Rough figures, taken from calculations and perturbed at random

According to approximate HSE06, a Ti dopant on a Hf site complexed with an Y dopant on a Hf site in monoclinic hafnium dioxide (remark: the host may rearrange around Ti_Hf–Y_Hf(+1)) has a pair binding energy for Ti_Hf^{+} + Y_Hf^{0} ⇌ (Ti_Hf–Y_Hf)^{+} (energy released on pairing) of 0.03 eV.